Machine-learning estimates, not calculations

F on O's site next to interstitial N in HfO2 (space group Pca21) was studied in ML-HSE06, where its binding energy ((F_O–N_i)•• formed from F_O• + N_i•, energy released on pairing) equals 0.01 eV.